# Values estimated by a neural network for materials that may not exist (not simulated directly)

- MnP3 (#166): ML-DFT (r2SCAN) bulk resistivity at room temperature 58 μΩ·cm
- Ta5Si10Te6P9 (#9): ML-DFT (r2SCAN) bulk resistivity at room temperature 75 μΩ·cm
- Hf3Zr3CoGa2 (Pccm): ML-DFT (r2SCAN) bulk resistivity at room temperature 111 μΩ·cm
- Pt7B3 (#186): ML-DFT (r2SCAN) bulk resistivity at room temperature 41.9 μΩ·cm